Rough figures, taken from calculations and perturbed at random

2H-AlN, 1NN complex of a single Al vacancy with Sc at a site normally held by Al by approximate HSE06 (remark: Sc_Al–v_Al can rearrange into a lower defect; v_Al can rearrange into a lower defect) => binding energy with the Fermi level at the valence band's top -0.01 eV
alpha-quartz SiO2 [P3221], Hf on Si's site next to a vacancy of Si by approximate HSE06 (remark: a lower state of Hf_Si–v_Si(+1) may be missing; Hf_Si–v_Si can rearrange into a lower defect) => fixed-charge binding energy (q = +1) 3.47 eV
monoclinic HfO2 [P21/c], C at a site normally held by O and the Ti_Hf substitutional defect on neighbouring sites by approximate HSE06 => binding energy (attraction positive) for C_O(+2) + Ti_Hf(0) → C_O–Ti_Hf(+2) 1.88 eV
α-Al2O3 [R-3c], Y_Al-O_i complex by approximate HSE06 => charge-conserving binding energy for Y_Al(0) + O_i(0) → Y_Al–O_i(0) 0.74 eV
zinc-blende ZnSe, In_Zn-H_i complex by approximate HSE06 => energy lowering upon pairing, In_Zn(+1) + H_i(+1) → In_Zn–H_i(+2) -0.65 eV
diamond-cubic Ge [Fd-3m], nearest-neighbor pair of a V_Ge vacancy and N in place of one Ge atom by approximate HSE06 => binding energy when E_F lies at the valence band's top 1.45 eV
wurtzite ZnO, 1NN complex of Cl occupying one O site with a vacancy left by a missing Zn atom by approximate HSE06 => charge-neutral pair binding energy 3.47 eV
rutile TiO2 [P42/mnm], one H atom in an interstitial position directly beside a single Ga atom replacing Ti by approximate HSE06 (remark: sensitive to the host's soft mode) => binding energy (positive if they attract) (Fermi level at mid-gap) -0.07 eV
rutile SnO2, 1NN complex of In on the Sn sublattice with Zn on the Sn sublattice by approximate HSE06 => complex binding energy, In_Sn(-1) + Zn_Sn(-2) → In_Sn–Zn_Sn(-3) -0.82 eV
zinc-blende AlAs, empty As lattice site in the first coordination shell of the C-on-As substitution by approximate HSE06 => binding energy (Fermi level at the valence band's top) 1.22 eV
bixbyite In2O3, substitutional fluorine on the oxygen sublattice next to nitrogen on the oxygen site by approximate HSE06 => complex binding energy, F_O(+1) + N_O(+1) → F_O–N_O(+2) -0.03 eV
3C-SiC [F-43m], O_C-H_i pair by approximate HSE06 => binding energy for all-neutral constituents 2.38 eV